According to ML-r2SCAN+rVV10, Bi(0001) on N-ended Ta2N(11−21) (ε-Fe2N structure) (remark: this method failed a lab check) has a separation work of 0.67 J m⁻². According to ML-r2SCAN, K dissolved in Ta at 850 K has a GB segregation free energy of -1.72 eV.